Every entry in this file is a machine-learned estimate of what the listed functional would return, not a calculated or measured result. Some random noise has been added.

With ML-predicted DFT-HSE06, the binding energy (positive if they attract) (between neutral defects) for the Ag_Ge–F_Ge complex in zinc-blende Si₀.₅Ge₀.₅ (modeled as an ordered alloy) is 1.7 eV.
ML-predicted DFT-r2SCAN puts the interfacial dopant segregation energy for a single sulfur interstitial at the boundary between Si(111) and a film of TiCr₂ (remark: an idealized interface) at about -1.4 eV.
For the interfacial dopant segregation energy for one titanium atom in an interstitial position at an interface site in the YPt₃/Ge(110) stack (remark: an idealized interface), the ML-predicted DFT-r2SCAN value is -1.8 eV.
Note that the ML-predicted DFT-r2SCAN bulk-to-interface segregation energy for one oxygen atom in an interstitial position at the junction of amorphous Y₀.₈Al₀.₂O₁.₅ and Si(001) (remark: an idealized interface; a learned potential made the glass) is -1.9 eV.
For Ru(0001) on Zr-terminated CaZrO₃(010) (orthorhombic perovskite structure) with 4.2e14 atoms/cm² of nitrogen where the two meet (remark: not checked against measurements), the ML-predicted DFT-r2SCAN separation energy per unit area (after relaxation, impurity kept on the side that minimizes the energy) is about 0.9 J m-2.
Question: For Al-terminated AlB₂(0001) (aluminium diboride structure) coated with Al(001), with fluorine at an areal density of 6.4 nm^-2 at the boundary (remark: not checked against measurements), what is the work of separation (relaxed, with the impurity staying on whichever surface gives the lower energy) in ML-predicted DFT-r2SCAN? Answer: 0.8 J m-2.
We report the ML-predicted DFT-HSE06 Eb (neutral defects, positive means attraction) for the molybdenum–yttrium complex (Mo_i–Y_Si) in silicon-I as 2.2 eV.
Question: For F on O's site next to interstitial Al in alpha-SnO (P4/nmm), what is the E_bind (neutral pair from neutral constituents, energy cost of separating the pair) in ML-predicted DFT-HSE06? Answer: about 0.5 eV.
